Estimates for ideal, clean interfaces

{"formula": "hexagonal TaSi2(0001) deposited on hexagonal Ta2GaC(0001)", "xc": "ML-r2SCAN+rVV10", "ideal work of separation [J/m²]": 5.19}
{"formula": "rhombohedral double perovskite Ba2BiSbO6(11-20) deposited on cubic CsF(100)", "xc": "ML-r2SCAN+rVV10", "ideal work of separation [J/m²]": 0.39}
{"formula": "D019 Ti3Al(10-10) deposited on orthorhombic PtF4(010)", "xc": "ML-r2SCAN+rVV10", "remark": "this method failed a lab check: work of separation", "ideal work of separation [J/m²]": 7.08}
{"formula": "Fm-3m Pd(110) on Pm-3m NbIr3(110)", "xc": "ML-r2SCAN+rVV10", "ideal work of separation [J/m²]": 6.07}